formula, space group, theory, maximum ωLO(Γ) [cm⁻¹]
TeS₂O, "C2/m, monoclinic", ML-r2SCAN meta-GGA, 886